formula; space group; case; functional; remark; result
62.1Ta₂O₅–27.6HfO₂–10.3Nb₂O₅ glass (mol%); -; -; ML-r²SCAN with HSE06's shift; "a learned potential made the glass; this method failed a lab check"; estimated Tauc gap 4.53 eV
Bi₃Ni₂O₆; No. 12; -; ML-HSE06; -; estimated band gap 0.00 eV
Cu(Fe) alloy at 600 K; -; -; ML-r²SCAN; -; free energy of segregation to grain boundaries -0.15 eV
Sc₂OSe₂; No. 71; (123)-oriented surface; ML-r²SCAN+rVV10; -; ionization energy 5.58 eV
Pd₇Bi₈S₁₅; No. 6; (001)-oriented surface; an ML model of the study of adsorption in HSE06 (starting from r²SCAN's structures); -; adsorption energy of H by HSE06 -0.08 eV
P4₂/nmc ZrO₂ (100)/P4₂/mnm SnO₂ (100) interface, coincidence cell 2; -; -; ML-r²SCAN+rVV10; this method failed a lab check; work of separation 1.33 J/m²
Al₂BiO₃F₃; No. 2; (101)-oriented surface; ML-r²SCAN; -; ionization energy 7.23 eV
Gd₄P₂Se₆O₅; No. 1; -; ML-r²SCAN; -; hole mass 1.04 m_e